aluminum monosulfide (AlS) [P-6m2], P_{S}, in the growth that favours it most by ML-r2SCAN+rVV10 with HSE06 band edges (remark: further charges may be stable) → formation energy with Fermi level at valence band top (charge -1) 2.36 eV
SnIrY2N [P4/mmm] by ML-r2SCAN → permittivity at 633 nm (ε1) -2.7
PdCuGe2 [Pmn2_1] by ML-r2SCAN → interband ε2 (0.75 eV) 54
Tl5Nb2Se4Br9 [P21] by ML-r2SCAN+rVV10 shifted to the HSE06 gap → refractive index at 589 nm (along c) 2.65